Estimates from a network trained on simulations (not simulated directly)

amorphous Ti0.47La0.47Zr0.06O1.765 by ML-r2SCAN with HSE06's shift (remark: a learned potential made the glass; this method failed a lab check) → estimated Tauc gap 4.5 eV
PtS(101) with a Pm(0001) overlayer by ML-r2SCAN+rVV10 (remark: this method failed a lab check) → work of separation 3.3 J/m²
Na2Os(OH)6 in bilayer form by ML-r2SCAN+rVV10 (remark: this method failed a lab check) → work of separation 0.52 J/m²
Mn2Te3O8 (C2/c, #15) by ML-r2SCAN meta-GGA → mean linear CTE at room temperature 11 ppm/°C
Y2Pt2O7 (Fd-3m) by ML-HSE06 hybrid DFT (remark: without LO-TO splitting) → highest Γ-point phonon frequency 703 cm^-1
Ga2Hf3N4 (01-13) surface (P-3m1, #164) by ML-r2SCAN meta-GGA → r²SCAN adsorption energy of N -0.9 eV
Nb2CoPt (P4/mmm) by ML-r2SCAN meta-GGA → estimated band-gap energy 0.0 eV
amorphous La42Ca26Zr32 by ML-r2SCAN meta-GGA (remark: a learned potential made the glass) → density ρ 4.8 g/cm³
rubidium hexachloroplatinate (Fm-3m, #225), calculated at 300 K by ML-r2SCAN+rVV10 → lattice thermal conductivity κl in the absence of isotopic disorder 1.0 W/mK
La3IrSn2 (Pnma, #62) by ML-r2SCAN meta-GGA → estimated band-gap energy 0.0 eV
As4TeO13 (Imma, #74) by ML-r2SCAN meta-GGA → electronic part of the relative permittivity at the r²SCAN level 3.9
Au(001) on Y2SiO5(001) by ML-r2SCAN+rVV10 with HSE06 band edges → Schottky barrier to the conduction band 4.1 eV